Learned estimates of DFT results for possibly hypothetical materials (not calculations).

ML-r2SCAN+rVV10 with HSE06 band edges predicts that Ni (111) on top of LaScO3 (001) has an electron barrier height of 2.46 eV.